## Ca2LaCoO6 (No. 7)
ML-r2SCAN+rVV10, quasi-harmonic to first order results
mean linear thermal expansion at 300 K by r2SCAN: 10.0 10⁻⁶/K